# ML estimates for real and hypothetical materials (not first-principles results)

CuNpTe2 [P21/c], Cu vacancy by ML-r²SCAN+rVV10 with HSE06 band edges (remark: further charges may be stable) => (0/-1) defect level above the top of the valence band 0.0 eV
K8FeCuAg2Bi4 [P21] by ML-r²SCAN+rVV10 => direction-averaged coefficient of linear thermal expansion (CLTE) at 300 K 26 ×10⁻⁶ K⁻¹
MoWO₅ [No. 2] by ML-HSE06 => estimated E_gap 0.5 eV
Fe₄RhPd [No. 156] by ML-r²SCAN => direction-averaged coefficient of linear thermal expansion (CLTE) at 300 K 11 ×10⁻⁶ K⁻¹
MoTe₂ [No. 194], Te-on-Mo antisite by ML-r²SCAN+rVV10 with HSE06 band edges (remark: further charges may be stable) => (0/-1) defect level above the top of the valence band 0.6 eV
melt-quenched amorphous Zn₀.₇₉In₀.₁₄Al₀.₀₇Ox by ML-r²SCAN+rVV10 (remark: a learned potential made the glass) => mass density ρm 5.6 g/cm^3
TiMg₂N [No. 129] by ML-r²SCAN => K0 93 GPa
MnCr₂WO₆ [No. 148] by ML-r²SCAN+U => K0 191 GPa